Estimates, from a fitted model

For each compound: ML-estimated band gap [eV]; ML-estimated Debye temperature [K]
aluminum gallium oxide (Al1.31Ga0.69O3) is 7.00, 802
Ag5PS4F0.2Cl1.8 is 2.71, 161
lanthanum yttrium hydride (La0.4Y0.6H3) is 2.28, 454
Cs2NaBi0.96Au0.04F6 is 3.87, 228
Tl2Zn2P4O15 is 3.40, 367
Cs2MgGe2.6Si0.4Se8 is 2.19, 161
P4/nmm CsNaTbNbO5 is 4.34, 332
Hg3AsS4F is 2.40, 164
zinc cadmium sulfide (Zn0.9Cd0.1S) is 3.39, 325
YH5C4SeN2O7 is 3.92, 329
barium niobium oxide (Ba2NbO4) is 1.55, 344
barium lithium manganese nitride (BaLi3MnN3) is 1.05, 431
BaAg2SiSe3S is 1.95, 186
BaSc3AgTe6 is 0.82, 199
lanthanum ytterbium tantalum oxide (La2.5Yb0.5TaO7) is 3.69, 390
PbTe0.55Se0.35S0.025O0.075 is 0.35, 165